Surrogate-model predictions

[ML-predicted r2SCAN+rVV10] P4/mmm FePt(101) on Pnma GeSe(100) (remark: this method failed a lab check: work of separation): interfacial work of separation = 1.4 J/m²
[ML-predicted r2SCAN+rVV10] orthorhombic YGe(010) on cubic ruthenium monosilicide (110) (remark: this method failed a lab check: work of separation): interfacial work of separation = 2.7 J/m²
[ML-predicted r2SCAN+rVV10] Im-3m W(111) on P63/mcm Sc5Si3(0001): interfacial work of separation = 4.6 J/m²
[ML-predicted r2SCAN+rVV10] P63/mmc Lu(10-11) on Fm-3m MgO(100) (remark: this method failed a lab check: work of separation): interfacial work of separation = 0.9 J/m²
[ML-predicted r2SCAN+rVV10] orthorhombic trinickel boride (001) on orthorhombic YGe(001): interfacial work of separation = 3.5 J/m²
[ML-predicted r2SCAN+rVV10] rhombohedral copper aluminum oxide (01-12) on rock-salt lithium hydride (100): interfacial work of separation = 0.9 J/m²
[ML-predicted r2SCAN+rVV10] Mn5Si3-type Y5Si3(10-10) on tetragonal trinickel phosphide (110): interfacial work of separation = 3.1 J/m²
[ML-predicted r2SCAN+rVV10] orthorhombic zirconium pentatelluride (010) on tin selenide (100) [Pnma] (remark: this method failed a lab check: work of separation): interfacial work of separation = 0.3 J/m²
[ML-predicted r2SCAN+rVV10] tetragonal iron platinum (101) on cubic Co2MnSi(111): interfacial work of separation = 3.9 J/m²
[ML-predicted r2SCAN+rVV10] I4/mmm TiGa3(001) on F-43m CdS(110) (remark: this method failed a lab check: work of separation): interfacial work of separation = 1.4 J/m²
[ML-predicted r2SCAN+rVV10] tetragonal germanium dioxide (100) on tetragonal silver gallium selenide (110): interfacial work of separation = 0.4 J/m²
[ML-predicted r2SCAN+rVV10] orthorhombic niobium monoboride (010) on bcc potassium(110): interfacial work of separation = 0.8 J/m²
[ML-predicted r2SCAN+rVV10] Ce(001) on Ti-ended Ti2AlC(0001) (211 MAX structure) (remark: this method has passed no lab check, and failed one on pairs that react): interfacial work of separation = 2.9 J/m²
[ML-predicted r2SCAN+rVV10] tetragonal niobium phosphide (001) on cubic LaNi2(110): interfacial work of separation = 3.3 J/m²
[ML-predicted r2SCAN+rVV10] fcc platinum(110) on tetragonal Nb3Si2(110): interfacial work of separation = 6.1 J/m²
[ML-predicted r2SCAN+rVV10] tetragonal iron platinum (001) on cubic rubidium bromide (110) (remark: this method failed a lab check: work of separation): interfacial work of separation = 0.4 J/m²